This document contains no calculations or measurements, only machine-learned estimates of what each named method would give. Some random noise has been added.

Modelling P occupying one Sn site and one P atom in place of a host O atom side by side in rutile SnO2 with estimated HSE06, one finds that the complex binding energy (sum of the two neutral formation energies minus that of the neutral pair) is about 3.4 eV.
If you need the interfacial dopant segregation energy for one Ru atom in an interstitial position at the buried interface of Y5Ge3 (Mn5Si3 type)-covered Si(001) (remark: an idealized interface), estimated r2SCAN gives about -1.62 eV.
For the dopant segregation energy (best interface site relative to the semiconductor interior, negative if the interface is preferred) of a substitutional Mg atom placed at the Sc-on-Ge(001) interface (remark: an idealized interface), estimated r2SCAN yields -1.4 eV.
The neutral complex binding energy that estimated HSE06 assigns to a defect pair in rutile SnO2 with Ba occupying one Sn site next to a single Se atom replacing O is 1.1 eV.
The estimated r2SCAN energy of segregation (dopant at the optimal interface site minus dopant in the semiconductor) for the Ge_Si substitutional defect at the interface of Sc5Si3 on Si(111) (remark: an idealized interface) is about -0.31 eV.
Note on substitutional Bi at the interface of Zr5Ge3 (Mn5Si3 type) on Si(001) (remark: an idealized interface): bulk-to-interface transfer energy (dopant energy at the best interface site minus that in the semiconductor) with estimated r2SCAN is -1.6 eV.
